Please note that all values here are machine-learned estimates of the indicated method's results, not actual calculations or measurements. Some random noise has been added.

The entry for a film of Cu (001) on TiO2-terminated BaTiO3 (001) with B at 12.6 atoms per nm² at the interface (remark: not checked against measurements) records the ML-estimated r2SCAN work of adhesion (energy per area to part the interface into relaxed surfaces, leaving the impurity where the energy is lower) as 1.4 J/m2.
Using ML-estimated HSE06, we find that the E_bind (neutral defects, positive means attraction) for Re on Zn's site next to interstitial Hf in wurtzite ZnO (P63mc) is 0.9 eV.
As for the Ca/Si (001) interface with the Ge_Si substitutional defect (remark: an idealized interface), the segregation energy (energy change on moving the dopant from inside the semiconductor to its most stable interface site) with ML-estimated r2SCAN comes out at -0.5 eV.
For the Fe_i defect in the interfacial region of AgZn/Si (111) (remark: an idealized interface), we find the ML-estimated r2SCAN segregation energy (dopant energy at the best interface site minus that inside the semiconductor) to be -1.6 eV.
ML-estimated HSE06 total vacancy-dopant binding energy for a vacancy decorated with two Zn and one Ga on adjacent substitutional sites in diamond-cubic Ge (Fd-3m) (remark: all defects neutral): 2.58 eV.
Density functional theory with ML-estimated HSE06 puts the binding energy (positive if they attract) (between neutral defects) for iron substituting for gallium paired with phosphorus substituting for arsenic (Fe_Ga–P_As) in gallium(III) arsenide at 0.4 eV.
In the ML-estimated r2SCAN description of the TiN (001)-on-B-terminated Ta2B (001) interface carrying B at a dose of 8.2e14 cm^-2 (remark: not checked against measurements), the relaxed separation work is about 1.86 J/m2.
In the ML-estimated r2SCAN description of an interface holding 1.1e15 H atoms per square centimetre between Cr (110) and ZrN (110) (remark: not checked against measurements), the relaxed separation work (lower of the values for leaving the impurity on the film or on the substrate) is 2.2 J/m2.
For the bulk-to-interface segregation energy of a single Pt interstitial at an interface site in the La/Si (111) stack (remark: an idealized interface), ML-estimated r2SCAN yields about -3.3 eV.
The ML-estimated HSE06 prediction for the interstitial binding energy (relative to the existing neutral cluster and a distant neutral interstitial, positive if bound) of a cluster of two Bi substituted next to a vacancy in diamond-cubic germanium (Fd-3m) with one F atom in an interstitial position attached is 1.4 eV.
[ML-estimated r2SCAN] The separation energy per unit area (after relaxation, impurity kept on the side that minimizes the energy) for the Sr (111)/N-terminated Ta2N (-12-11) interface after the addition of 10.8 N atoms per square nanometre (remark: not checked against measurements) is 2.0 J/m2.
